Read every value below as a machine-learned estimate of what the stated method would give, not as a calculation or measurement. Some random noise has been added.

The interface segregation energy for N substituting for Si sitting between the ZrSi (FeB type) film and the Si(110) surface (remark: an idealized interface), according to estimated r2SCAN, is -2.1 eV.
Result for a single S interstitial located at the Si(001)/amorphous SiO1.22N0.52 boundary (remark: an idealized interface; a learned potential made the glass), estimated r2SCAN level, segregation energy (final minus initial energy as the dopant leaves the semiconductor interior for the best interface site): about -1.7 eV.
Estimated r2SCAN best-site segregation energy (interface minus semiconductor interior) for the Ta5Si3 (relaxed from COD 1528331)/SiGe(001) heterointerface hosting a substitutional Mg atom (remark: an idealized interface): -2.27 eV.
The estimated r2SCAN result for the segregation energy per atom (most stable interface position minus a position inside the semiconductor) of the Pd interstitial at the interface of ScIr2 on Ge(111) (remark: an idealized interface) is -2.2 eV.
If you need the segregation energy (dopant energy at the best interface site minus that inside the semiconductor) for substitutional Se on the Si site at the Ti3Sb/Si(001) interface (remark: an idealized interface), estimated r2SCAN gives -2.6 eV.
Our estimated r2SCAN estimate of the minimum segregation energy (interface minus semiconductor interior, at the most favourable site) for Ga on the Si sublattice at the boundary between SiGe(001) and a film of amorphous Y2O3 (remark: an idealized interface; a learned potential made the glass) is -0.5 eV.
Method: estimated r2SCAN; property: interface segregation energy; structure: the Zr_i defect placed at the Mo3Ge-on-Si(110) interface (remark: an idealized interface); value: -2.6 eV.
Density functional theory with estimated r2SCAN puts the segregation energy (negative when the best interface site is more stable than a site inside the semiconductor) for Al at an interstitial site at the interface of Si(111) with an overlayer of WGe2 (remark: an idealized interface) at about -2.6 eV.
In the estimated r2SCAN description of the Hf interstitial at the buried interface of PtGe2-covered Si(001) (remark: an idealized interface), the segregation energy (dopant energy at the best interface site minus that inside the semiconductor) is about -2.73 eV.
Q: What is the estimated r2SCAN dopant segregation energy for an interstitial Mn atom at an interface site in the Mo3Si/Ge(111) stack (remark: an idealized interface)? A: -3.8 eV.
The estimated r2SCAN data give the segregation energy per dopant atom for the Cl_i defect where Ca meets Si(001) (remark: an idealized interface) as about -6.9 eV.
The bulk-to-interface segregation energy for Sn at a site normally held by Si where Ta5Si3 (relaxed from COD 1528331) meets SiGe(001) (remark: an idealized interface), according to estimated r2SCAN, is about -0.4 eV.
Result for a single Cu interstitial at the interface that Si(001) forms with La (fcc) (remark: an idealized interface), estimated r2SCAN level, best-site segregation energy: -1.0 eV.
Evaluating the segregation energy (minimum dopant energy over interface sites minus its energy within the semiconductor) for N on a host lattice site at the buried interface of amorphous TaYO4-covered Si(001) (remark: an idealized interface; a learned potential made the glass) with estimated r2SCAN gives about -0.76 eV.
In estimated r2SCAN, the segregation energy (best interface site versus semiconductor bulk, negative values favour pile-up) associated with an interstitial Nb atom at the interface that Si(001) forms with MgIn (remark: an idealized interface) is about -1.5 eV.
For Cl at an interstitial site at the interface between Pt2Si and Si(110) (remark: an idealized interface), the best-site segregation energy at the estimated r2SCAN level of theory is about -3.1 eV.
If estimated r2SCAN is used for the Ru interstitial located at the Si(001)/Pt boundary (remark: an idealized interface), the resulting segregation energy is -1.22 eV.
